Machine-learning estimates, not calculations

| Crystal | Method | Remark | Work of separation per unit area [J/m2] |
|---|---|---|---|
| GaSb(110)/HfSe3(001) junction | ML-r2SCAN+rVV10 | - | 0.22 |
| CuGaO2(01-12)/CsGeI3(11-20) junction | ML-r2SCAN+rVV10 | - | 0.35 |
| BaAg5(0001)/Pt(111) junction | ML-r2SCAN+rVV10 | - | 3.07 |
| Mo3B2(100)/Pb(100) junction | ML-r2SCAN+rVV10 | - | 2.24 |
| HfB2(10-11)/Ti3Al(20-21) junction | ML-r2SCAN+rVV10 | - | 3.99 |
| P4/mbm RbAlF4(100) on P63/m Ba4Ta2O9(0001) | ML-r2SCAN+rVV10 | - | 0.62 |
| BaMg2As2(0001)/B6O(10-11) junction | ML-r2SCAN+rVV10 | - | 1.85 |
| LaMg2(110)/LaMg(100) junction | ML-r2SCAN+rVV10 | - | 1.55 |
| IrSi(101)/Ga(001) junction | ML-r2SCAN+rVV10 | - | 2.12 |
| TiB(001)/SrNb4O6(001) junction | ML-r2SCAN+rVV10 | - | 3.03 |
| NdCd(110)/SrMg2As2(0001) junction | ML-r2SCAN+rVV10 | this method failed a lab check: work of separation | 1.2 |
| hexagonal MoTe2(0001)/OsAl2(101) junction | ML-r2SCAN+rVV10 | - | 0.68 |